These calculated values have been blurred a little, so none is exact

Task: estimate the approximate r²SCAN result for Pt migration by the vacancy mechanism in Al (Fm-3m) (fcc, on Al's site, paired with a vacancy of Al).
Answer: ΔEm for 3D migration 0.35 eV